* Al0.5Si0.28B0.22O1.38N0.17 glass: ML-r2SCAN+rVV10 (remark: a learned potential made the glass) density ρ 2.64 g/cm³
* Co47Ca29B15Zr9 glass: ML-r2SCAN (remark: a learned potential made the glass) density ρ 4.52 g/cm³
* Ta2O5–GeO2–MgO glass (35.1 mol% Ta2O5, 36.5 mol% GeO2, 28.4 mol% MgO): ML-r2SCAN+rVV10 (remark: a learned potential made the glass) density ρ 6.24 g/cm³
* Fe82Y12P6 glass: ML-r2SCAN (remark: a learned potential made the glass) density ρ 6.82 g/cm³
* HfO2-Nb2O5 glass (molar ratio 87.6:12.4): ML-r2SCAN+rVV10 (remark: a learned potential made the glass) density ρ 8.31 g/cm³
* Al2O3–Y2O3–ZrO2–BaO glass (36.7 mol% Al2O3, 19.5 mol% Y2O3, 23.4 mol% ZrO2, 20.3 mol% BaO): ML-r2SCAN+rVV10 (remark: a learned potential made the glass) density ρ 4.39 g/cm³
* HfO2–Nb2O5–Al2O3–TeO2 glass (79.1 mol% HfO2, 11.6 mol% Nb2O5, 4.7 mol% Al2O3, 4.7 mol% TeO2): ML-r2SCAN+rVV10 (remark: a learned potential made the glass) density ρ 7.83 g/cm³
* Al2O3–SiO2–ZrO2 glass (49.3 mol% Al2O3, 34.3 mol% SiO2, 16.4 mol% ZrO2): ML-r2SCAN+rVV10 (remark: a learned potential made the glass) density ρ 3.25 g/cm³
* SiO2–Al2O3–HfO2 glass (78.7 mol% SiO2, 9.3 mol% Al2O3, 12 mol% HfO2): ML-r2SCAN+rVV10 (remark: a learned potential made the glass) density ρ 2.97 g/cm³
* Nb2O5–Al2O3–HfO2 glass (32 mol% Nb2O5, 28 mol% Al2O3, 40 mol% HfO2): ML-r2SCAN+rVV10 (remark: a learned potential made the glass) density ρ 5.41 g/cm³
* TiO2–La2O3–Ta2O5 glass (75.8 mol% TiO2, 13 mol% La2O3, 11.2 mol% Ta2O5): ML-r2SCAN+rVV10 (remark: a learned potential made the glass) density ρ 5.42 g/cm³
* Si0.94Al0.06O1.13N0.56 glass: ML-r2SCAN+rVV10 (remark: a learned potential made the glass) density ρ 2.59 g/cm³
* SnO2-HfO2-SiO2 glass (molar ratio 69:17:14): ML-r2SCAN+rVV10 (remark: a learned potential made the glass) density ρ 6.44 g/cm³
* Zr0.54Ga0.46O0.71N0.71 glass: ML-r2SCAN+rVV10 (remark: a learned potential made the glass) density ρ 5.45 g/cm³
* Te35Ag30Si29Se6 glass: ML-r2SCAN+rVV10 (remark: a learned potential made the glass) density ρ 5.85 g/cm³
* amorphous Si67La18Co15 oxynitride with 39% N: ML-r2SCAN+rVV10 (remark: a learned potential made the glass) density ρ 3.88 g/cm³
* amorphous Sb3Te65Se32: ML-r2SCAN+rVV10 (remark: a learned potential made the glass) density ρ 5.41 g/cm³
* Ta2O5-HfO2-TiO2 glass (molar ratio 63.9:24.6:11.5): ML-r2SCAN+rVV10 (remark: a learned potential made the glass) density ρ 7.59 g/cm³
* Ge46Te34In20 glass: ML-r2SCAN+rVV10 (remark: a learned potential made the glass) density ρ 5.72 g/cm³
* TeO2–Bi2O3–TiO2 glass (75.1 mol% TeO2, 15.6 mol% Bi2O3, 9.2 mol% TiO2): ML-r2SCAN+rVV10 (remark: a learned potential made the glass) density ρ 6.30 g/cm³
* amorphous Ni82Y18: ML-r2SCAN (remark: a learned potential made the glass) density ρ 7.86 g/cm³
* Ti59Si24Cu17 glass: ML-r2SCAN (remark: a learned potential made the glass) density ρ 4.98 g/cm³
* W48Se27Ge25 glass: ML-r2SCAN+rVV10 (remark: a learned potential made the glass) density ρ 10.98 g/cm³
* B2O3-SiO2-Al2O3 glass (molar ratio 66.1:26.1:7.8): ML-r2SCAN+rVV10 (remark: a learned potential made the glass) density ρ 2.05 g/cm³
* amorphous Si60Zr20Ni20 oxide: ML-r2SCAN+rVV10 (remark: a learned potential made the glass) density ρ 3.21 g/cm³
* Co48Ta31Fe21 glass: ML-r2SCAN (remark: a learned potential made the glass) density ρ 12.20 g/cm³
* Hf0.68Si0.32O0.8N0.8 glass: ML-r2SCAN+rVV10 (remark: a learned potential made the glass) density ρ 7.96 g/cm³
* La2O3–HfO2–ZrO2–Y2O3 glass (23.5 mol% La2O3, 38.9 mol% HfO2, 26.8 mol% ZrO2, 10.7 mol% Y2O3): ML-r2SCAN+rVV10 (remark: a learned potential made the glass) density ρ 6.80 g/cm³
* SiO2-TiO2-ZrO2 glass (molar ratio 43:42:15): ML-r2SCAN+rVV10 (remark: a learned potential made the glass) density ρ 3.28 g/cm³
* Ta2O5–Y2O3–SiO2 glass (29.2 mol% Ta2O5, 24.6 mol% Y2O3, 46.2 mol% SiO2): ML-r2SCAN+rVV10 (remark: a learned potential made the glass) density ρ 5.60 g/cm³
* Fe78Co13B9 glass: ML-r2SCAN (remark: a learned potential made the glass) density ρ 7.66 g/cm³
* amorphous Sc42Zr31Ti27 oxide: ML-r2SCAN+rVV10 (remark: a learned potential made the glass) density ρ 4.45 g/cm³